Machine-learning estimates, not calculations

compound	symmetry	case	theory	remark	result
w-AlN	-	Al-site Mo paired with Al-site Fe	ML-estimated hybrid DFT (HSE06)	shallow levels aren't counted	(0/-) CTL above the VBM 3.76 eV
diamond-cubic Ge	Fd-3m	Ag on Ge's site next to C on Ge's site	estimated hybrid DFT (HSE06)	shallow levels aren't counted	(0/-) CTL above the VBM 0.13 eV
monoclinic HfO2	-	Cu interstitial defect paired with a Cu interstitial defect	surrogate hybrid DFT (HSE06)	shallow levels aren't counted	(4+/3+) CTL above the VBM 1.85 eV
alpha-quartz GeO2	-	Ge-site Sn paired with Ge-site La	surrogate hybrid DFT (HSE06)	shallow levels aren't counted	(2+/+) CTL above the VBM 0.55 eV
α-quartz SiO2	P3221	Fe on Si's site next to Hf on Si's site	ML-estimated hybrid DFT (HSE06)	shallow levels aren't counted	(+/0) CTL above the VBM 0.96 eV
HfSiO4	I4_1/amd	O-site Te paired with Si-site Sr	ML-hybrid DFT (HSE06)	shallow levels aren't counted	(4+/3+) CTL above the VBM 0.82 eV
CuAu-I ordered InGaAs2	-	In-site B paired with an As-on-Ga antisite defect, alloy in an ordered configuration	ML-predicted hybrid DFT (HSE06)	shallow levels aren't counted	(2+/+) CTL above the VBM 0.23 eV
4H-SiC	P6_3mc	Si-site Cl paired with Si-site Be	estimated hybrid DFT (HSE06)	shallow levels aren't counted	(2+/+) CTL above the VBM 0.05 eV
wurtzite GaN	-	Ga-site Zr paired with Ga-site Sn	estimated hybrid DFT (HSE06)	shallow levels aren't counted	(+/0) CTL above the VBM 3.16 eV
diamond (C)	-	vanadium interstitial defect paired with an O substitutional	ML-estimated hybrid DFT (HSE06)	shallow levels aren't counted	(+/0) CTL above the VBM 2.69 eV
diamond cubic Si	Fd-3m	Au on Si's site next to Sc on Si's site	ML-predicted hybrid DFT (HSE06)	shallow levels aren't counted	(-/2-) CTL above the VBM 1.12 eV
rutile TiO2	P42/mnm	Mo on Ti's site next to interstitial H	surrogate hybrid DFT (HSE06)	shallow levels aren't counted	(3+/2+) CTL above the VBM 2.35 eV